| Formula | Method | Remark | W_sep [J/m²] |
|---|---|---|---|
| P-6m2 WC(10-11) on P63/mmc Mg(0001), fit 3 | ML-r2SCAN+rVV10 | this method failed a lab check | 2.54 |
| Li2Se(111) [Fm-3m]/BN(0001) [P63/mmc] | ML-r2SCAN+rVV10 | this method failed a lab check | 0.30 |
| InP(110) [F-43m]/ZrO2(101) [P42/nmc] | ML-r2SCAN+rVV10 | this method failed a lab check | 0.64 |
| AlInP2(100) [P-4m2] [zincblende (110)]/Gd3GaO6(110) [Cmc21] | ML-r2SCAN+rVV10 | this method failed a lab check | 1.33 |
| MgCl2(0001) [P-3m1]/Nb3Au(100) [Pm-3n], coincidence cell 2 | ML-r2SCAN+rVV10 | this method failed a lab check | 0.44 |
| RbMnF3(100) [Pm-3m]/SnNb2O6(100) [C2/c] | ML-r2SCAN+rVV10 | this method failed a lab check | 0.69 |
| LiF(100) [Fm-3m]/ScNiSb(110) [F-43m] | ML-r2SCAN+rVV10 | this method failed a lab check | 0.46 |
| P4/mcc TaTe4(100) on Pnma Ba3GeO(010) | ML-r2SCAN+rVV10 | this method failed a lab check | 1.00 |
| GaN(0001)B [P63mc]/TiAl3(001) [I4/mmm] | ML-r2SCAN+rVV10 | this method failed a lab check | 4.33 |
| Ag(111) [Fm-3m]/LiZn(111) [Fd-3m] | ML-r2SCAN+rVV10 | this method failed a lab check | 1.54 |
| Pm-3m YB6(110) on I4/mmm Pa(110) | ML-r2SCAN+rVV10 | this method failed a lab check | 3.87 |
| K2SiF6(110) [Fm-3m]/NiF2(100) [P42/mnm] | ML-r2SCAN+rVV10 | this method failed a lab check | 0.44 |
| P-3m1 Ba3MgNb2O9(11-20) on Pm-3m SrTiO3(100), fit 4 | ML-r2SCAN+rVV10 | this method failed a lab check | 1.60 |
| WP2(010) [Cmc21]/HfH2(101) [I4/mmm] | ML-r2SCAN+rVV10 | this method failed a lab check | 2.03 |
| Fm-3m SrF2(111) on P63mc BeO(10-10) | ML-r2SCAN+rVV10 | this method failed a lab check | 0.86 |
| SrTl(100) [Pm-3m]/AgInS2(110) [I-42d] | ML-r2SCAN+rVV10 | this method failed a lab check | 1.76 |